Within ML-r²SCAN, NiPd2Co2 (P-6m2) is found to have a plasma frequency of 6.20 eV.
an amorphous SiO2–HfO2 dielectric stack incorporating a layer of Mg–Y–O with cation fractions of 50% Mg and 50% Y was studied in ML-r²SCAN (remark: a learned potential made the glass; this method failed a lab check; the HfO2 is largely crystalline), where its threshold shift equals -0.371 V.